Estimates for ideal, clean interfaces

Task: estimate the ML-predicted r2SCAN+rVV10 result for the TiC(100) [Fm$\bar{3}$m]/LaPb$_{3}$(110) [Pm$\bar{3}$m] interface.
Answer: work of separation 1.34 J/m^2

Task: estimate the ML-predicted r2SCAN+rVV10 result for P4/mbm Mo3B2(110) on I4/mmm TaNi2(112).
Answer: work of separation 5.63 J/m^2

Q: What does ML-predicted r2SCAN+rVV10 give for the FeNi$_{3}$(110) [Pm$\bar{3}$m]/InSe(0001) [P6$_{3}$/mmc] interface (remark: this method failed a lab check: work of separation)?
A: The work of separation is 1.49 J/m^2.

Q: What does ML-predicted r2SCAN+rVV10 give for the FePd(101) [P4/mmm]/GeO$_{2}$(100) [P4$_{2}$/mnm] interface (remark: this method failed a lab check: work of separation)?
A: The work of separation is 1.12 J/m^2.

Task: estimate the ML-predicted r2SCAN+rVV10 result for the PtGe(011) [Pnma]/Ir$_{3}$Si$_{4}$(100) [Pnma] interface.
Answer: work of separation 3.1 J/m^2

Q: What does ML-predicted r2SCAN+rVV10 give for the GaSb(110) [F$\bar{4}$3m]/Cu$_{2}$HgSiTe$_{4}$(110) [I$\bar{4}$2m] interface?
A: The work of separation is 0.71 J/m^2.

Q: What does ML-predicted r2SCAN+rVV10 give for the PrHg(110) [Pm$\bar{3}$m]/ScSe(100) [Fm$\bar{3}$m] interface?
A: The work of separation is 1.1 J/m^2.

Q: What does ML-predicted r2SCAN+rVV10 give for the HfW$_{2}$(111) [Fd$\bar{3}$m]/TiO$_{2}$(101) [P4$_{2}$/mnm] interface (remark: this method failed a lab check: work of separation)?
A: The work of separation is 3.51 J/m^2.

Q: What does ML-predicted r2SCAN+rVV10 give for the ZrO$_{2}$(100) [Pca2$_{1}$]/InF$_{3}$(10$\bar{1}$4) [R$\bar{3}$c] interface?
A: The work of separation is 1.91 J/m^2.

Task: estimate the ML-predicted r2SCAN+rVV10 result for the RuO$_{2}$(100) [P4$_{2}$/mnm]/Ti$_{8}$C$_{5}$(01$\bar{1}$2) [R$\bar{3}$m] interface.
Answer: work of separation 4.88 J/m^2

Task: estimate the ML-predicted r2SCAN+rVV10 result for Fm-3m ThN(111) on I4/mcm Mo5Ge3(101).
Answer: work of separation 3.47 J/m^2

Task: estimate the ML-predicted r2SCAN+rVV10 result for Zn(0001) on a brookite-type TiO$_{2}$(110) substrate (remark: this method failed a lab check: a work of adhesion's change between two substrates).
Answer: work of separation 0.54 J/m^2

Q: What does ML-predicted r2SCAN+rVV10 give for P63/mmc TaS2(0001) on P3121 GaAsO4(0001) (remark: this method failed a lab check: work of separation)?
A: The work of separation is 0.35 J/m^2.

Q: What does ML-predicted r2SCAN+rVV10 give for the Ca(110) [Fm$\bar{3}$m]/Sc$_{3}$InN(110) [Pm$\bar{3}$m] interface?
A: The work of separation is 1.41 J/m^2.

Q: What does ML-predicted r2SCAN+rVV10 give for the CaHI(001) [P4/nmm]/AcOCl(001) [P4/nmm] interface?
A: The work of separation is 0.21 J/m^2.

Task: estimate the ML-predicted r2SCAN+rVV10 result for Cmcm Zr3AlN(001) on P213 FeSi(100) (remark: this method failed a lab check: work of separation).
Answer: work of separation 3.9 J/m^2

Task: estimate the ML-predicted r2SCAN+rVV10 result for the PtAl(111) [P2$_{1}$3]/Re(0001) [P6$_{3}$/mmc] interface.
Answer: work of separation 3.71 J/m^2

Q: What does ML-predicted r2SCAN+rVV10 give for the Ga(111) [Cmce]/Te(10$\bar{1}$0) [P3$_{1}$21] interface (remark: this method failed a lab check: work of separation)?
A: The work of separation is 0.78 J/m^2.

Task: estimate the ML-predicted r2SCAN+rVV10 result for the BaHfN$_{2}$(001) [P4/nmm]/SrHfO$_{3}$(010) [Pnma] interface.
Answer: work of separation 2.81 J/m^2

Task: estimate the ML-predicted r2SCAN+rVV10 result for the ZrRh$_{3}$(111) [Pm$\bar{3}$m]/InSb(111)A [F$\bar{4}$3m] interface (remark: this method failed a lab check: work of separation).
Answer: work of separation 2.58 J/m^2

Task: estimate the ML-predicted r2SCAN+rVV10 result for the Pt$_{2}$Ge$_{3}$(100) [Pnma]/V$_{8}$N(100) [P4$_{2}$/mnm] interface.
Answer: work of separation 4.06 J/m^2

Q: What does ML-predicted r2SCAN+rVV10 give for the GaGeTe(0001) [R$\bar{3}$m]/Sc$_{2}$O$_{2}$S(0001) [P6$_{3}$/mmc] interface?
A: The work of separation is 0.26 J/m^2.

Task: estimate the ML-predicted r2SCAN+rVV10 result for the MgAl$_{2}$Se$_{4}$(0001) [R$\bar{3}$m]/CsBr(110) [Pm$\bar{3}$m] interface.
Answer: work of separation 0.21 J/m^2

Q: What does ML-predicted r2SCAN+rVV10 give for the ScAl$_{3}$(110) [Pm$\bar{3}$m]/SrPd$_{5}$(10$\bar{1}$0) [P6/mmm] interface?
A: The work of separation is 4.35 J/m^2.

Task: estimate the ML-predicted r2SCAN+rVV10 result for the RuAl(110) [Pm$\bar{3}$m]/Bi$_{2}$Ru$_{2}$O$_{7}$(110) [Fd$\bar{3}$m] interface.
Answer: work of separation 2.78 J/m^2

Task: estimate the ML-predicted r2SCAN+rVV10 result for the MoP(10$\bar{1}$1) [P$\bar{6}$m2]/HgPo(100) [Fm$\bar{3}$m] interface.
Answer: work of separation 2 J/m^2

Task: estimate the ML-predicted r2SCAN+rVV10 result for the Ta$_{2}$Ni(211) [I4/mcm]/Ga(001) [Cmce] interface.
Answer: work of separation 3.6 J/m^2

Q: What does ML-predicted r2SCAN+rVV10 give for the ThCu$_{2}$P$_{2}$(10$\bar{1}$1) [P$\bar{3}$m1]/BaMg$_{2}$As$_{2}$(0001) [P$\bar{3}$m1] interface?
A: The work of separation is 1.03 J/m^2.

Task: estimate the ML-predicted r2SCAN+rVV10 result for P63/m Si3N4(0001) on Fm-3m Cs2ZrCl6(111).
Answer: work of separation 0.54 J/m^2

Task: estimate the ML-predicted r2SCAN+rVV10 result for R-3m YOF(01-12) on C2/m Lu2Si2O7(110).
Answer: work of separation 1.55 J/m^2

Task: estimate the ML-predicted r2SCAN+rVV10 result for the MgCl$_{2}$(0001) [P$\bar{3}$m1]/CaAgAs(0001) [P$\bar{6}$2m] interface.
Answer: work of separation 0.27 J/m^2

Task: estimate the ML-predicted r2SCAN+rVV10 result for P3221 SiO2(10-10) on I4/mmm Ba2ZnN2(110).
Answer: work of separation 3.28 J/m^2